compound & symmetry & theory & remark & result \\
\hline
vanadium gallium germanide VGaGe & No. 65 & ML-DFT-r2SCAN & - & predicted band gap 0.00 eV \\
YOCl in bilayer form & - & ML-r2SCAN+rVV10 & this method failed a lab check & ideal work of separation 0.266 J m⁻² \\